Estimates, from a fitted model

# ML-estimated bandgap [eV]; ML-estimated room-temperature thermal conductivity [W/(m K)]; ML-estimated formation enthalpy [eV atom⁻¹]; ML-estimated electronic dielectric constant
Rb0.97K0.03YbSe2: 2.04 1.51 -1.83 5.2
Ba2NCl: 2.01 1.29 -1.63 4.66
Lu2GeO5: 5.49 4.23 -3.23 3.45
Ge0.98Cu0.02O2: 4.44 25.0 -1.93 3.20
Cs2.75Rb0.25Cd2Cl7: 4.74 0.72 -1.88 2.89
Na2MgGeS4: 3.57 1.53 -1.19 4.23
Mg0.82Ca0.18S: 4.59 4.28 -1.86 4.92
CuAl0.27Ti0.73S2: 0.93 1.21 -1.06 10.9
BaZnSn0.92Ge0.08S4: 3.04 1.14 -1.25 4.84
Ba0.01Mg0.99ZnSi2As4: 1.85 7.6 -0.32 9.4
NaRhS2: 1.21 4.71 -0.87 8.5
PbAl4S7: 3.23 1.21 -1.20 5.3
KZrAgTe3 [Pnma]: 0.57 0.58 -0.90 10.1
Na1.6Li0.4O: 4.01 5.8 -1.56 2.64
Pd3Ti4CuO12: 1.62 3.89 -2.20 6.4
Ag3SeBr0.3Cl0.7: 1.06 0.248 -0.29 6.3
RbSe [I4/mcm, #140]: 1.92 0.87 -1.09 3.39
KGa0.7In0.3Se2: 2.54 0.99 -1.10 4.80
Sr6BH3N6: 2.42 2.22 -0.91 4.14
Cs2SnI0.3Cl5.7: 3.90 0.65 -1.75 2.81
InAs0.17P0.83: 1.20 16.1 -0.35 9.7
Nd4FeOSe6: 1.14 1.09 -2.08 7.6
AgAlSeO4: 3.80 1.10 -1.68 3.35
Ga1.9Cu0.1Se2.95: 1.97 2.26 -0.78 6.7